A fitted model's guesses for known or invented materials (not calculations)

Task: estimate the ML-HSE result for Sr2HgHfS5 (P21).
Answer: estimated least direct gap 2.1 eV

Q: What does ML-r²SCAN give for CaGaRh₄Y₂ (R-3m, No. 166)?
A: The permittivity at 633 nm (ε1) is -4.

Task: estimate the ML-r²SCAN result for Al₇Si₈ (P2/m, No. 10).
Answer: longitudinal sound speed 7.7 km/s

Task: estimate the ML-HSE result for the (100) surface of Ba5As3I (I4/mcm) (from the bulk band edges).
Answer: electron affinity 1.8 eV